Estimated by a model fitted to DFT

## Fm-3m Cu(100) on Pnma NiSi(011)
ML-r2SCAN+rVV10 results
ideal work of separation: 3.02 J m⁻²

## DyH2(110) [Fm-3m]/TiO2(101) [I41/amd]
ML-r2SCAN+rVV10 results
remark: this method failed a lab check: work of separation
ideal work of separation: 2.03 J m⁻²

## ScGe(111) [Cmcm]/Pt3Ge(112) [I4/mcm]
ML-r2SCAN+rVV10 results
ideal work of separation: 3.21 J m⁻²

## Pd(100) [Fm-3m]/FePt(101) [P4/mmm]
ML-r2SCAN+rVV10 results
ideal work of separation: 3.78 J m⁻²

## Cd(0001) on C(111) (diamond structure)
ML-r2SCAN+rVV10 results
remark: this method failed its lab check
ideal work of separation: 0.58 J m⁻²

## Sb2Se3(100) [Pnma]/SiSe2(110) [Ibam]
ML-r2SCAN+rVV10 results
ideal work of separation: 0.17 J m⁻²

## Ir3Ge7(110) [Im-3m]/CaPtO3(110) [Cmcm]
ML-r2SCAN+rVV10 results
remark: this method failed a lab check: work of separation
ideal work of separation: 2.72 J m⁻²

## Fm-3m RbCl(100) on P42/mnm MnF2(100)
ML-r2SCAN+rVV10 results
ideal work of separation: 0.32 J m⁻²

## Al(001) on top of MgF2(110) (rutile type)
ML-r2SCAN+rVV10 results
remark: this method failed a lab check: a work of adhesion's change between two substrates
ideal work of separation: 0.41 J m⁻²

## PtAl(110) [P213]/Sr2TiO4(110) [I4/mmm]
ML-r2SCAN+rVV10 results
remark: this method failed a lab check: work of separation
ideal work of separation: 1.62 J m⁻²

## In(101) on top of InTaO4(−111) (wolframite type)
ML-r2SCAN+rVV10 results
remark: this method failed a lab check: a work of adhesion's change between two substrates
ideal work of separation: 0.71 J m⁻²

## NiGe(001) [Pnma]/LaBO3(101) [Pnma]
ML-r2SCAN+rVV10 results
remark: this method failed a lab check: work of separation
ideal work of separation: 0.82 J m⁻²